# Properties predicted by machine learning for materials that may not exist

[ML-r2SCAN with HSE06 band edges] AlGaAs2(001)–RhGa interface (remark: this method failed a lab check): electron barrier = 0.96 eV